According to ML-r2SCAN, the SiGe (001)–ScIr interface has an areal energy density of the interface of 0.61 J/m^2.
At the ML-r²SCAN with HSE06's shift level, amorphous ZrO2-doped Al2O3 (5.8 mol% ZrO2) (remark: a learned potential made the glass; this method failed a lab check) shows an estimated Tauc band gap of 5.69 eV.
At the ML-r²SCAN+rVV10 level, InSb2S4Cl (2L) (remark: this method failed a lab check) shows a work of separation of 0.412 J/m^2.
At the ML-r2SCAN level, amorphous SrO-SiO2-Al2O3 (33.2 mol% SiO2 and 3.6 mol% Al2O3, balance SrO) (remark: a learned potential made the glass) shows a formation energy per atom of -3.18 eV per atom.
At the ML-r²SCAN+rVV10 with HSE06 band edges level, P63/mmc Na3P(0001) on R-3m B6P(10-11) shows a valence band discontinuity ΔE_v (positive if higher in Na3P) of 0.99 eV.
According to ML-r2SCAN, the (10-13) face of radium strontium tantalum oxide Ra3SrTa2O9 [P63/mmc] has a surface energy per unit area of 0.97 J/m^2.
According to ML-r2SCAN, a neutral nitrogen vacancy (V_N) in thorium hafnium nitride ThHf2N4 [Pnma] (N-rich chemical potentials) has a formation energy E_f of 2.56 eV.
At the ML-r2SCAN level, the (001) face of Ba2Ag7Zn intermetallic [P-4m2] shows a workfunction of 2.56 eV.
At the ML-r2SCAN level, a neutral boron vacancy (V_B) in B2BaGeO6 [R-3] (B-rich chemical potentials) shows a formation energy E_f of 9.57 eV.
At the ML-r2SCAN level, AsN2S2Y6 [C2/m] shows an estimated band gap E_g of 0.00 eV.
According to ML-r2SCAN, the lanthanum rhodium phosphide LaRh5P2 [Immm] has an incompressibility of 188 GPa.
According to ML-r2SCAN, F11In4NaO [P-3m1] has an incompressibility of 94 GPa.
According to ML-r²SCAN with HSE06 band edges, the CdZnTe2 (001)–La2Ni3 interface (remark: this method failed a lab check) has a Schottky barrier Φ_n of 0.08 eV.
At the ML-r2SCAN level, the AlP (001)–Ir2Si interface shows an areal energy density of the interface of 0.73 J/m^2.
At the ML-r2SCAN level, Ca4Cu5Ge4LaMg [Cmmm] shows an estimated band gap E_g of 0.00 eV.
At the ML model of a dielectric-dependent hybrid with spin–orbit coupling level, a Na0.5Ag0.5SbO3/K0.5Ag0.5TaO3 heterostructure, strained to BiGa0.75In0.25O3 (001) (remark: this method failed a lab check) shows a valence band discontinuity ΔE_v (positive if higher in Na0.5Ag0.5SbO3) of 0.35 eV.